Surrogate-model predictions

surrogate HSE06 gives B on Hf's site next to C on O's site in monoclinic HfO2 (P21/c) an E$_{b}$ for E$_{F}$ at the CBM (energy cost of separating the pair) of -0.08 eV. ML-predicted HSE06 gives a cobalt interstitial defect neighboring chlorine on the silicon site in 4H-SiC (P6$_{3}$mc, hexagonal) an E$_{b}$ for E$_{F}$ at the CBM (energy cost of separating the pair) of 2.25 eV.